Surrogate-model predictions

ML-HSE06 predicts that a Ti atom occupying a B site paired with a vacant B site in zinc-blende BAs has a binding energy for Ti_B(+1) + v_B(-1) → Ti_B–v_B(0) of 1.31 eV. surrogate r2SCAN predicts that the Cu_N-V_N pair in rock-salt ZrN has a kinetic barrier to long-range diffusion of 3.56 eV.